Learned estimates of DFT results for possibly hypothetical materials (not first-principles results).

formula; space group; theory; hole mass (in the ab plane) [m_e]
tetragonal CrTlRb2Te4; I-42m; ML-r2SCAN+rVV10; 0.92
Cs8Rb2ClF15; I4/m; ML-r²SCAN; 16.6
trigonal CsCrSe2O8; P-3; ML-r2SCAN+U; 14.3
trigonal Hf4Sc2BaSe12; P-31m; ML-r2SCAN+rVV10; 0.51
trigonal Nb2MnSrO8; P-3; ML-r2SCAN+U; 5.0
hexagonal LaSeF; P6_3/mmc; ML-r2SCAN+rVV10; 1.13
LaAg2BiO2Te2; P4mm; ML-r²SCAN; 0.49
tetragonal SrC3O4Cl3; I4mm; ML-r2SCAN+rVV10; 9.3
tetragonal Tl2NaKS2; P-4m2; ML-r2SCAN+rVV10; 0.84
tetragonal Pb4MgSe5; I4/mmm; ML-r2SCAN+rVV10; 0.174
rhombohedral BiI3; R-3; ML-r2SCAN+rVV10; 2.39
rhombohedral Sn2Ca2BaNa2; R-3m; ML-r²SCAN; 1.56
K3MgH5; I4/mcm; ML-r²SCAN; 1.98
MnZn7Ni7BiF48; I-4; ML-r2SCAN+U; 12.3
trigonal Nb2Sr4O9; P-3c1; ML-r²SCAN; 7.5
Ag3DySi2O7; P63/mcm; ML-r²SCAN; 4.3
rhombohedral Cd3SrCl8; R-3m; ML-r2SCAN+rVV10; 3.09
tetragonal Au2AgLiCs4Br12; I4/mmm; ML-r2SCAN+rVV10; 0.38
trigonal GeSb4O7; P-3m1; ML-r2SCAN+rVV10; 1.86
BaCoF4; I4/mcm; ML-r2SCAN+U; 18.2
Li2TcCl6; R-3; ML-r2SCAN+rVV10; 3.8
CaZn5As4; P-3m1; ML-r²SCAN; 0.38
CrTiPdO6; P-31c; ML-r2SCAN+U; 3.6
hexagonal Ga3La3Si5O19; P6_3/mmc; ML-r²SCAN; 3.7